Neural-network predictions for materials that may not exist (not calculations)

Calculations on As4H32C29O6 (R3) with ML-DFT-HSE06 yield a predicted energy band gap of 4.9 eV.